Estimated by a model fitted to DFT

According to estimated HSE06, F at an interstitial site as a nearest neighbour of the C_Hf substitutional defect in monoclinic HfO2 has a neutral-state association energy of 1.22 eV. According to ML-HSE06, a complex of a Lu atom occupying a Ga site and an Y atom occupying a Ga site in β-Ga2O3 in C2/m has a binding energy of the pair in charge state 0 of 0.01 eV.